Estimates for ideal, clean interfaces

Pmn2<sub>1</sub> Te<sub>2</sub>SO<sub>7</sub>(010) covered by P4/nmm Bi<sub>2</sub>OS<sub>2</sub>(001); estimated r2SCAN+rVV10; work of separation 0.16 J/m²
I4/mmm In(001) on P63/mmc Os(10-10); estimated r2SCAN+rVV10; work of separation 2.92 J/m²
P-6m2 ZrTe(11-20) covered by Pm-3m Pd<sub>3</sub>Sn(100); estimated r2SCAN+rVV10; work of separation 2.76 J/m²
Fm-3m PaN(100) on I-42m Ag2BaGeS4(001); estimated r2SCAN+rVV10 (remark: this method failed a lab check: work of separation); work of separation 1.74 J/m²